ML estimates for possibly hypothetical materials (not calculations)

formula; space group; functional; remark; result
La₁₂ErAlSe₁₀; No. 12; ML-r2SCAN+rVV10; 4f levels left out; estimated band-gap energy 0.0 eV
hexagonal AlN(112̄0) on a cubic InSb(110) substrate; -; ML-r2SCAN+rVV10; this method failed a lab check; W_sep 0.7 J/m²
P63mc CdS(11-20) on Cmc21 Si2N2O(100); -; ML-r2SCAN+rVV10 with HSE06 band edges; -; valence band offset ΔEv (positive if lower in Si₂N₂O) 0.9 eV
Ta(110) deposited on Ca-terminated orthorhombic perovskite-type CaSnO₃(010); -; ML-r2SCAN+rVV10; this method failed a lab check; W_sep 1.7 J/m²
melt-quenched amorphous Nb₀.₃₉Zr₀.₃₁Hf₀.₃Ox; -; ML-r2SCAN+rVV10; a learned potential made the glass; E_form -3.3 eV/atom
PaS₂I; No. 47; ML-r2SCAN+rVV10; -; bulk modulus K 39 GPa
V2O5; P1; ML-DFT-r2SCAN; -; electron effective mass 2.2 m0
amorphous Si70Mg24Ta6 oxide; -; ML-DFT-HSE06; a learned potential made the glass; estimated bandgap with tail states 5.4 eV